# Values estimated by a neural network for materials that may not exist (not calculations)

We ran ML-r2SCAN on the (20-1) surface of Th5Zn2 (C2/c) and found that its surface energy σ is 1.18 J/m2. We ran ML-PBEsol on a (11-20)-oriented surface of CaPd6Sn4 (P-6m2, No. 187) and found that its workfunction is 4.24 eV.